Surrogate-model predictions for known or invented materials (not simulated directly):

Formula & Symmetry & Case & Theory & Remark & Result \\
\hline
Mg(SeH)F(100) & Pnma, No. 62 & - & ML-r2SCAN+rVV10 & - & VBM depth below vacuum 5.66 eV \\
K3InAs2 & P-1, No. 2 & K vacancy & ML-r2SCAN+rVV10 with HSE06 band edges & further charges may be stable & (0/-) defect level above the top of the valence band 0.29 eV \\
Mg2SnSiAs4 & I-4, No. 82 & Sc-on-Mg substitution & ML-r2SCAN+rVV10 with HSE06 band edges & further charges may be stable & (0/-) defect level above the top of the valence band 1.80 eV \\
Fr3PtO4 & I4/mmm, No. 139 & Pt vacancy & ML-r2SCAN with HSE06 band edges & further charges may be stable & (0/-) defect level above the top of the valence band 1.60 eV \\